# ML estimates

an ML model of a dielectric-dependent hybrid + SOC run on β-AlₓIn₁₋ₓGaO₃ (x = 0.5)/β-Ga₂O₃ heterojunction on β-Ga₂O₃(2̄01) (remark: this method failed a lab check) finished: ΔEv (β-Al₀.₅In₀.₅GaO₃ relative to β-Ga₂O₃) = 0.40 eV
an ML model of a dielectric-dependent hybrid + SOC run on KTaₓSb₁₋ₓO₃ (x = 0.5)/YGaₓIn₁₋ₓO₃ (x = 0.5) heterojunction on Sr₀.₅Pb₀.₅Ti₀.₇₅Ge₀.₂₅O₃(001) (remark: this method failed a lab check) finished: ΔEv (KTa₀.₅Sb₀.₅O₃ relative to YGa₀.₅In₀.₅O₃) = -0.52 eV
an ML model of a dielectric-dependent hybrid + SOC run on PbTiO₃/BaHfₓSn₁₋ₓO₃ (x = 0.75) heterojunction on BaSn₀.₇₅Ti₀.₂₅O₃(001) (remark: this method failed a lab check) finished: ΔEv (PbTiO₃ relative to BaHf₀.₇₅Sn₀.₂₅O₃) = 1.40 eV
an ML model of a dielectric-dependent hybrid + SOC run on NaNbₓSb₁₋ₓO₃ (x = 0.75)/NaTaₓSb₁₋ₓO₃ (x = 0.25) heterojunction on SrTiO₃(001) (remark: this method failed a lab check) finished: ΔEv (NaNb₀.₇₅Sb₀.₂₅O₃ relative to NaTa₀.₂₅Sb₀.₇₅O₃) = 0.36 eV
an ML model of a dielectric-dependent hybrid + SOC run on β-(AlₓGa₁₋ₓ)₂O₃ (x = 0.75)/β-(AlₓGa₁₋ₓ)₂O₃ (x = 0.375) heterojunction on β-Ga₂O₃(001) (remark: this method failed a lab check) finished: ΔEv (β-Al₁.₅Ga₀.₅O₃ relative to β-Al₀.₇₅Ga₁.₂₅O₃) = -0.22 eV
an ML model of a dielectric-dependent hybrid + SOC run on KTaₓSb₁₋ₓO₃ (x = 0.5)/KₓNa₁₋ₓNbO₃ (x = 0.5) heterojunction on BaSnO₃(001) (remark: this method failed a lab check) finished: ΔEv (KTa₀.₅Sb₀.₅O₃ relative to K₀.₅Na₀.₅NbO₃) = -0.47 eV
an ML model of a dielectric-dependent hybrid + SOC run on BaSnO3/PbHf0.5Ti0.5O3 on KTa0.5Nb0.5O3(001) (remark: this method failed a lab check) finished: ΔEv (BaSnO₃ relative to PbHf₀.₅Ti₀.₅O₃) = -1.58 eV
an ML model of a dielectric-dependent hybrid + SOC run on KTaO₃/K₀.₅Ag₀.₅Ta₀.₅Nb₀.₅O₃ heterojunction on AgTaO₃(001) (remark: this method failed a lab check) finished: ΔEv (KTaO₃ relative to K₀.₅Ag₀.₅Ta₀.₅Nb₀.₅O₃) = -0.51 eV
an ML model of a dielectric-dependent hybrid + SOC run on β-Al0.5In0.5GaO3/β-Sc1.5Lu0.5O3 on β-Al0.75Ga1.25O3(010) (remark: this method failed a lab check) finished: ΔEv (β-Al₀.₅In₀.₅GaO₃ relative to β-Sc₁.₅Lu₀.₅O₃) = -0.15 eV
an ML model of a dielectric-dependent hybrid + SOC run on β-(InₓGa₁₋ₓ)₂O₃ (x = 0.25)/β-(AlₓGa₁₋ₓ)₂O₃ (x = 0.125) heterojunction on β-Ga₂O₃(010) (remark: this method failed a lab check) finished: ΔEv (β-In₀.₅Ga₁.₅O₃ relative to β-Al₀.₂₅Ga₁.₇₅O₃) = 0.02 eV
an ML model of a dielectric-dependent hybrid + SOC run on PbTi0.5Ge0.5O3/SrTiO3 on LaInO3(001) (remark: this method failed a lab check) finished: ΔEv (PbTi₀.₅Ge₀.₅O₃ relative to SrTiO₃) = 0.46 eV
an ML model of a dielectric-dependent hybrid + SOC run on KTaO₃/KₓNa₁₋ₓTaO₃ (x = 0.5) heterojunction on SrTiO₃(001) (remark: this method failed a lab check) finished: ΔEv (KTaO₃ relative to K₀.₅Na₀.₅TaO₃) = -0.02 eV
an ML model of a dielectric-dependent hybrid + SOC run on Ca0.5Pb0.5Zr0.25Hf0.75O3/La0.5Bi0.5Sc0.5Lu0.5O3 on SrZrO3(001) (remark: this method failed a lab check) finished: ΔEv (Ca₀.₅Pb₀.₅Zr₀.₂₅Hf₀.₇₅O₃ relative to La₀.₅Bi₀.₅Sc₀.₅Lu₀.₅O₃) = 0.20 eV
an ML model of a dielectric-dependent hybrid + SOC run on LaLuO3/LaSc0.5In0.5O3 on BaSnO3(001) (remark: this method failed a lab check) finished: ΔEv (LaLuO₃ relative to LaSc₀.₅In₀.₅O₃) = 0.25 eV
an ML model of a dielectric-dependent hybrid + SOC run on β-Al0.75Ga1.25O3/β-In0.5Ga1.5O3 on β-AlGaO3(010) (remark: this method failed a lab check) finished: ΔEv (β-Al₀.₇₅Ga₁.₂₅O₃ relative to β-In₀.₅Ga₁.₅O₃) = -0.10 eV
an ML model of a dielectric-dependent hybrid + SOC run on Sr0.5Pb0.5Hf0.5Sn0.5O3/SrSnO3 on BaSn0.5Ge0.5O3(001) (remark: this method failed a lab check) finished: ΔEv (Sr₀.₅Pb₀.₅Hf₀.₅Sn₀.₅O₃ relative to SrSnO₃) = 1.32 eV